Estimates, from a fitted model

Columns: ML-estimated hardness H [GPa]; ML-estimated formation energy [eV per atom]; ML-estimated volume per atom [Å³ per atom]; ML-estimated Debye temperature θ_D [K]
Zn2.97Y0.03Sb2 is 1.49, -0.13, 23.7, 205
Mn2.394Ni0.266Rh5Si2 is 7.0, -0.67, 13.41, 366
Ni₉Ge is 3.41, -0.14, 11.10, 421
Ru0.56Pd2.44 is 1.12, 0.07, 14.49, 321
CuRh2Se3.62Te0.38 is 3.16, -0.44, 19.33, 194
cubic P₆Y (Pm-3m) is 6.2, -0.48, 19.83, 375
NaAl₃Si₆ is 5.9, -0.06, 19.24, 470
B₆CeRh₁₂ is 10.4, -0.46, 12.20, 375
HfNbTaTiNiC₅ is 17.2, -0.66, 10.84, 565
HfTiSc is 2.19, -0.08, 21.6, 270
Mg₂Ge₀.₂₄Si₀.₇₆ is 5.4, -0.27, 21.4, 548
NbV₂ is 4.52, -0.09, 15.34, 319
LiLuGe is 4.89, -0.75, 18.97, 327
TiAl4 is 4.48, -0.31, 16.19, 558
SmSi₂Pd₂ is 5.5, -0.95, 17.17, 334
Ta5Ge3 (I4/mcm) is 9.5, -0.39, 16.49, 348
Co₀.₉₂₁₆Eu₀.₀₃₈₄Fe₀.₀₁₅Ni₀.₀₂₉SbS₀.₉₉₆ is 8.4, -0.46, 17.50, 382
W(CuSi)₂ is 8.0, -0.13, 13.24, 368
Cs₅ZnSi₂P₅ is 2.43, -0.61, 31.9, 171
Ca₀.₈₁Eu₃.₁₉In₃Ge₄ is 2.84, -0.66, 25.8, 208
Y₃Nd₁₃S₂₄ is 3.24, -2.37, 23.4, 298
Ti₀.₂Hf₀.₈B₂ is 22.3, -1.09, 9.64, 764
Ge₀.₀₈₇₆Sb₂.₈₃₂₄Te₁.₀₁Pb₀.₀₂Se₁.₇₃S₀.₃₂ is 0.98, -0.22, 28.6, 183
Nb0.98Mn2.02 (P63/mmc) is 8.7, -0.15, 13.57, 426
S₀.₀₃Te₀.₉₇ is 0.73, -0.02, 33.8, 150
SrTbAgS₃ is 2.25, -1.84, 23.0, 265
InH₉Sb₀.₁₅C₂.₈₅ is 1.20, 0.00, 10.61, 234
Tb5Se7 is 2.87, -2.12, 24.3, 233
LiGa₂ is 3.41, -0.25, 17.06, 307
PrZrAl is 3.73, -0.38, 24.7, 269
Cs₃GePSe₇ is 1.22, -0.84, 33.9, 130
Ti₄Ir₂N is 11.8, -1.09, 13.63, 390